## tetragonal CdSiAs2(101)/tetragonal HfO2(100) interface, lattice match 2
ML-r2SCAN+rVV10 with HSE06 band edges results
barrier height for holes going from CdSiAs2 to HfO2: 3.01 eV

## K2HgTe2 (I-42d), (112) surface
ML-r²SCAN results
DFT-r2SCAN adsorption energy of atomic sulfur: 0.05 eV

## V3InC2 (P63/mmc, #194)
ML-r²SCAN results
unscreened plasma frequency: 3.07 eV

## melt-quenched amorphous Ca0.69Sn0.28In0.03O1.295
ML-r²SCAN results
remark: a learned potential made the glass
DC dielectric constant: 13.8

## CaZn3Ru4O12 (Im-3, #204), Vac_O⁰, O-rich growth conditions
ML-GGA-PBEsol results
ΔE_f: 3.51 eV

## melt-quenched amorphous SiAlScOxNy (Si:Al:Sc = 44:34:22, O:N = 71:29)
ML-r²SCAN results
remark: a learned potential made the glass
formation energy per atom: -2.56 eV/atom

## Mg2Sc7BiSe2O18 (P41, #76)
ML-r²SCAN results
shear modulus of elasticity: 66 GPa

## C2/m Ni3Sn4(20-1) on I4/mcm TlInSe2(110)
ML-r2SCAN+rVV10 results
remark: this method failed a lab check
interface separation energy: 0.61 J m-2

## amorphous Ta78Zr22 oxide
ML-r²SCAN results
remark: a learned potential made the glass
DC dielectric constant: 19.8

## LiZnBS3 (Cc)
ML-r²SCAN results
CBM effective mass: 0.79 mₑ

## HfNi2Ga on a ZnO(10-10) substrate
ML-r²SCAN results
interfacial energy σ: -1.14 J m-2

## TlAc3O6 (Cmc21, #36), at T = 300 K
ML-r²SCAN results
κ_lat without phonon-isotope scattering: 2.97 W m⁻¹ K⁻¹

## melt-quenched amorphous Ag0.26Se0.74
ML-r2SCAN+rVV10 results
remark: a learned potential made the glass
Young modulus: 25.7 GPa

## melt-quenched amorphous Y0.71Al0.2Si0.09O1.545
ML-r2SCAN+rVV10 results
remark: a learned potential made the glass
Young modulus: 113 GPa

## junction between Ga0.875In0.125As and In0.1875Ga0.8125As0.875Sb0.125 grown on InP(001)
ML-HSE06 + SOC results
remark: this method failed a lab check
barrier height for holes going from In0.125Ga0.875As to In0.1875Ga0.8125As0.875Sb0.125: -0.06 eV

## β-strontium monoaluminate (P63, #173), Be_Al
ML-r2SCAN with HSE06 band edges results
remark: further charges may be stable
(0/1-) acceptor level above the valence band: 1.85 eV

## trigonal zirconium(IV) molybdate (P-31c, #163), Vac_O
ML-DD-RSH-CAM results
remark: further charges may be stable
(1+/0) donor level above the valence band: 5.20 eV

## crystalline PtW gate on a-ZrO2
ML-r²SCAN results
remark: a learned potential made the glass; this method failed a lab check
WF_eff: 4.39 eV

## Cr(100)/monolayer WS2 contact
ML-r2SCAN+rVV10 results
W_ad (unrelaxed): 2.28 J m-2

## melt-quenched amorphous Si0.42Y0.33Mg0.25O1.585
an ML model of a learned potential results
density ρ: 3.60 g/cm^3

## amorphous In50Zn40S10 oxide
ML-r2SCAN+rVV10 results
remark: a learned potential made the glass
density ρ: 6.03 g/cm^3

## Ta3B4 on GaN(000-1)
ML-r²SCAN results
interfacial energy σ: 1.35 J m-2

## SmY7Se4O8 (P-3m1, #164), La_Y, at the chemical potential limit most favorable to the defect
ML-r2SCAN with HSE06 band edges results
remark: further charges may be stable
formation energy ΔE_f with the Fermi level at the center of the bandgap: 0.15 eV

## Ti3Cu (R-3c, #167)
ML-r²SCAN results
remark: without LO-TO splitting
highest optical phonon frequency at Γ: 294 cm^-1

## Mn (P63/mmc), dilute Cr solute
ML-r2SCAN+rVV10 results
E_sol relative to the pure solute element: 0.00 eV

## yttrium vanadate (C2/c, #15), Y/V site exchange, charge: 0
ML-r²SCAN results
formation energy of a close antisite pair: 4.50 eV

## PdCoO2 on a β-Ga2O3(001) substrate
ML-r2SCAN with HSE06 band edges results
remark: this method failed a lab check
Schottky barrier Φ_n: 1.72 eV

## Ti2V7O10 (P-62m)
ML-r2SCAN+rVV10 results
B_0: 193 GPa

## Cs2ZrSnTe4(110) (Pbcm, #57)
ML-r2SCAN+rVV10 results
surface energy σ: 0.28 J m-2

## Hf on 6H-SiC(000-1)
ML-r²SCAN results
interfacial energy σ: -0.61 J m-2

## R-3m KLuS2(10-11) on R-3c TeO3(11-20)
ML-r2SCAN+rVV10 with HSE06 band edges results
barrier height for holes going from KLuS2 to TeO3: 2.66 eV

## Hf3SrN(310) (Pm-3m, #221)
ML-r²SCAN results
surface energy σ: 1.32 J m-2